Estimates, from a fitted model

For each compound: ML-estimated Debye temperature [K]; ML-estimated enthalpy of formation [eV/at.]
RhIn4CeO: 222 -1.0
Mn3.5Sn0.5: 360 -0.03
Tb3P3Al: 343 -1.5
Pr2MnZrO6: 436 -3.4
OPd2Ti4: 312 -1.2
Mg3S2Se: 457 -1.7
AgLuAs2: 239 -0.73
H3Zn2SbO6: 414 -1.5